Estimates from a network trained on simulations for real and hypothetical materials.

Compound & Method & Remark & Result \\
\hline
PtZr on amorphous Al2O3 with 2 O/nm² between them & ML-DFT (r2SCAN) & a learned potential made the glass & unrelaxed work of separation 3.2 J m⁻² \\
Rh3Al/HfSiO4 interface & ML-DFT (r2SCAN) & a learned potential made the glass; this method failed a lab check & effective work function (EWF) 4.7 eV \\
PdAg/ZrO2 interface & ML-DFT (r2SCAN) & a learned potential made the glass & unrelaxed work of separation 0.7 J m⁻² \\
monolayer Sb2Te3 on TiN(110) & ML-r²SCAN+rVV10 & - & unrelaxed work of separation W_sep 1.6 J m⁻² \\